Machine-learning estimates, not calculations

Q: What does ML-r2SCAN give for diffusing Ti interstitials carrying total charge +3 in ZnTe (space group F-43m) (zinc-blende)?
A: The migration barrier is 1.38 eV.

Q: What does surrogate HSE06 give for the Hf_C-V_C pair in charge state -2 in SiC (3C)?
A: The long-range migration barrier is 4.86 eV.

Q: What does estimated r2SCAN give for vacancy-assisted Sn on N sites (with V_N) in ZrN (space group Fm-3m) (rock-salt)?
A: The migration barrier is 4.02 eV.

Q: What does ML-HSE06 give for Ag interstitial carrying total charge +2 in HfO2 (polar orthorhombic)?
A: The energy barrier for diffusion (excluding formation) is 1.88 eV.

Q: What does surrogate HSE06 give for Te(i) in charge state +2 in SnO2 (space group P42/mnm) (rutile)?
A: The kinetic barrier to long-range diffusion is 1.06 eV.

Task: estimate the estimated HSE06 result for interstitially diffusing Pt, q = +1 in rock-salt MgO.
Answer: activation energy for migration 0.71 eV

Task: estimate the estimated r2SCAN result for platinum migration by the interstitial mechanism in C (space group Fd-3m) (diamond-cubic, charge +1).
Answer: long-range migration barrier 3.59 eV

Task: estimate the ML-HSE06 result for the Cr interstitial [+1] in BN (hexagonal).
Answer: long-range migration barrier 0.34 eV

Task: estimate the ML-HSE06 result for interstitial copper diffusion in WSe2 (space group P63/mmc) (bulk 2H, charge +2).
Answer: long-range migration barrier 0.71 eV

Q: What does ML-r2SCAN give for interstitially diffusing Hf, q = +2 in YF3 (space group Pnma) (orthorhombic)?
A: The energy barrier for diffusion (excluding formation) is 1.77 eV.

Q: What does surrogate r2SCAN give for vacancy-mediated Na_Si (V_Si partner) in NiSi (space group Pnma) (orthorhombic)?
A: The rate-limiting migration barrier is 2.07 eV.

Task: estimate the surrogate HSE06 result for Ga on interstitial sites [+3] in tetragonal ZrO2.
Answer: activation energy for migration 1.9 eV

Q: What does surrogate r2SCAN give for Br migration by the interstitial mechanism in ZnSe (space group F-43m) (zinc-blende, charge +1)?
A: The diffusion barrier is 0.63 eV.

Task: estimate the ML-estimated HSE06 result for vacancy-mediated sulfur diffusion in Si2N2O (space group Cmc21) (orthorhombic, on N's site, paired with a vacancy of N, charge 0).
Answer: long-range migration barrier 5.06 eV

Q: What does ML-HSE06 give for interstitial Ni atoms with charge +3 in LiTaO3 (rhombohedral)?
A: The migration barrier is 2.2 eV.

Task: estimate the ML-predicted r2SCAN result for germanium migration by the interstitial mechanism in WS2 (space group P63/mmc) (bulk 2H, charge +2).
Answer: activation energy for migration 1.25 eV

Task: estimate the ML-estimated r2SCAN result for interstitial Ba diffusion in BAs (space group F-43m) (zinc-blende, charge +2).
Answer: migration energy 1.85 eV

Q: What does ML-HSE06 give for La_i in charge state +3 in Sc2O3 (space group Ia-3) (bixbyite)?
A: The migration barrier is 2.22 eV.

Q: What does surrogate r2SCAN give for F migration by the interstitial mechanism in TiO2 (space group P42/mnm) (rutile, charge -1)?
A: The migration enthalpy is 0.6 eV.